{"formula": "In₄GeSb₂Te(121) slab", "sg": "I4̄, tetragonal", "xc": "ML-r2SCAN+rVV10", "E_vac − E_VBM [eV]": 4.8}
{"formula": "RaSrTi₂O₆(105) slab", "sg": "P4/mmm, tetragonal", "xc": "ML-r2SCAN meta-GGA", "E_vac − E_VBM [eV]": 6.0}